Machine-learning estimates, not calculations

- L12 VRh₃ (100)/cubic CuI (100) interface: estimated r²SCAN+rVV10 (remark: this method failed a lab check: work of separation) work of separation 2.04 J/m²
- Amm2 KNbO3(010) on R-3m Ba3V2O8(01-12): estimated r²SCAN+rVV10 work of separation 1.07 J/m²
- MgCO₃ (101̄4) (calcite structure)/W (110) interface: estimated r²SCAN+rVV10 (remark: this method failed a lab check: a work of adhesion's change between two substrates) work of separation 0.79 J/m²
- tetragonal YSi₂ (103)/tetragonal FePt (001) interface: estimated r²SCAN+rVV10 work of separation 4.96 J/m²
- orthorhombic CaAg (010)/orthorhombic TlF (100) interface: estimated r²SCAN+rVV10 (remark: this method failed a lab check: work of separation) work of separation 0.57 J/m²
- orthorhombic Y₃Ge₅ (011)/orthorhombic Ir₃Si₄ (100) interface: estimated r²SCAN+rVV10 work of separation 2.49 J/m²
- orthorhombic BaI₂ (001)/monoclinic MgMoO₄ (110) interface: estimated r²SCAN+rVV10 work of separation 0.29 J/m²
- I4/mmm TiAl3(001) on P-6m2 WC(11-20): estimated r²SCAN+rVV10 work of separation 4.48 J/m²